Machine-learning estimates, not calculations

Cmcm CaTi2O4(001) on Fm-3m Co(111) by estimated r²SCAN+rVV10 → W_sep 2.6 J m⁻²
yttrium oxyfluoride (01-12) (R-3m) on top of lead selenide (111) (Fm-3m) by estimated r²SCAN+rVV10 → W_sep 0.3 J m⁻²
iron(110) bonded to zirconium monosilicide (210) (FeB type) by estimated r²SCAN+rVV10 (remark: this method has passed no lab check, and failed one on pairs that react) → W_sep 3.7 J m⁻²
P-3m1 Ho2O2Se(01-11) on R-3m Bi2GeTe4(0001) by estimated r²SCAN+rVV10 → W_sep 0.3 J m⁻²
BaPd(010) (Cmcm) on top of Nb3Pt(100) (Pm-3n) by estimated r²SCAN+rVV10 → W_sep 2 J m⁻²
zirconium triselenide (001) (P2_1/m) on top of copper gallium sulfide (103) (I-42d) by estimated r²SCAN+rVV10 → W_sep 0.3 J m⁻²
zirconium silicon sulfide (001) (P4/nmm) on top of Cr3C(001) (Pnma) by estimated r²SCAN+rVV10 → W_sep 2.7 J m⁻²
Nb2Se9(001) (P-1) on top of strontium hafnate (101) (Pnma) by estimated r²SCAN+rVV10 → W_sep 0.5 J m⁻²
Pm-3m NdCd(111) on P63/mmc Co(0001) by estimated r²SCAN+rVV10 → W_sep 2.9 J m⁻²
Hf5Al3N(10-10) (P6_3/mcm) on top of antimony selenide (100) (Pnma) by estimated r²SCAN+rVV10 (remark: this method failed a lab check: work of separation) → W_sep 2 J m⁻²
Pd4Se(001) (P-42_1c) on top of Bi12GeO20(100) (I23) by estimated r²SCAN+rVV10 (remark: this method failed a lab check: work of separation) → W_sep 1.3 J m⁻²
Ta4N5(001) (I4/m) on top of TiRu(100) (Pm-3m) by estimated r²SCAN+rVV10 → W_sep 3.7 J m⁻²